Crystal & Method & Remark & Result \\
\hline
amorphous BYO3 on SiGe & ML-r2SCAN with hybrid band edges & a learned potential made the glass; this method failed a lab check & electron barrier 2.73 eV \\
amorphous Al-Zr-Hf-Y-O-N (cation ratio Al:Zr:Hf:Y = 45:36:14:5, N/(N+O) = 0.8) & ML-r2SCAN+rVV10 & a learned potential made the glass & Young's modulus 168 GPa \\